compound; symmetry; system; functional; result
HfAs2O7; Pnnm; -; ML-r²SCAN; bulk modulus 78 GPa
Ti5Ag2PbO14; P-31m; temperature: 300 K; ML-r²SCAN+U; median velocity of the phonons responsible for heat conduction 2.53 km/s